# Estimates from a network trained on simulations (not simulated directly)

## monoclinic H12C18BrN9Cl2 (P2_1/m)
ML-r²SCAN+rVV10 shifted to the HSE06 gap results
Abbe value: 16.5

## hexagonal BaAs (P-62m)
ML-r²SCAN+rVV10 results
energy of the next conduction band above the lowest one: 0.23 eV

## tetragonal Pr2Au2Pb (P4/mbm)
ML-DFT-r2SCAN results
ħω_p (intraband, unscreened): 3.91 eV

## Mo10F8Br2HgP2S2 (C2/c)
ML-r²SCAN+rVV10 results
theoretical minimum κL: 0.508 W/(m K)

## rhombohedral KYS2 (R-3m)
ML-r²SCAN and r²SCAN+rVV10 results
refractive index: 2.11

## amorphous niobium zirconium hafnium oxide (Nb0.47Zr0.29Hf0.24O2.235)
ML-r²SCAN with HSE06's shift results
remark: a learned potential made the glass; this method failed a lab check
optical constant n at 633 nm: 2.173

## orthorhombic MgCl3 (Cmc2_1)
ML-r²SCAN+U+rVV10 results
single-crystal elastic constant C13: 11 GPa

## monoclinic MnPt (P2_1/c)
ML-DFT-r2SCAN results
E-modulus: 218 GPa

## cubic ZnNi4Pt (F-43m)
ML-DFT-r2SCAN results
reflectivity at 633 nm: 65.7 %

## tetragonal FeIn4 (I4/mmm)
ML-DFT-r2SCAN results
SOC-corrected cohesive energy: 2.67 eV atom⁻¹

## Sc(NH3)F3 (P-1)
ML-DFT-HSE06 results
estimated band gap including spin-orbit coupling: 7.93 eV

## orthorhombic SrNiP2 (Cmcm)
ML-DFT-r2SCAN results
plasma frequency along the direction where it is highest: 4.84 eV

## orthorhombic Sr2AlGa4IrRh (Cmc2_1)
ML-DFT-r2SCAN results
shear sound velocity: 2.08 km/s

## tetragonal Ta3Si2 (P4/mbm)
ML-DFT-r2SCAN results
solar absorptance at zero transmittance: 41.7 %

## triclinic Sr4Sc2V2TeO13 (P-1)
ML-DFT-r2SCAN results
estimated rate of change of the minimum vertical gap with the natural logarithm of volume: -0.19 eV

## rhombohedral RhI3 (R-3)
ML-r²SCAN shifted to the HSE06 gap + spin-orbit coupling results
estimated onset–gap separation (E_onset − E_gap): 0.178 eV

## Fm-3m CaF2(111) on Fm-3m Th(100)
ML-r²SCAN+rVV10 results
shortest film–substrate distance: 2.55 Å

## monoclinic LaVO4 (P2/c), (010) surface
ML-r²SCAN+U results
occupied surface-state level above the bulk VBM: 0.197 eV

## Ca2Ag5Y4 (Fmmm)
ML-DFT-r2SCAN results
SOC-corrected cohesive energy: 3.46 eV atom⁻¹

## Cu5Ag4Mg (P4/mmm)
ML-DFT-r2SCAN results
ε2^inter(2 eV): 2.64

## tetragonal Zn2SmCu2NbO8 (I4/mcm)
ML-r²SCAN shifted to the HSE06 gap results
ordinary-ray index of refraction at a wavelength of 589 nm: 2.30

## orthorhombic La2Ga5GeMo9Rh (Cmcm)
ML-DFT-r2SCAN results
single-crystal elastic constant C11: 252 GPa

## TcNi2 (Immm)
ML-DFT-r2SCAN results
V/N: 11.6 A^3/atom

## trigonal SrPaNbO6 (P-31c)
ML-r²SCAN + spin-orbit coupling results
linear spin-splitting coefficient of the conduction band: 0.0000 eV Å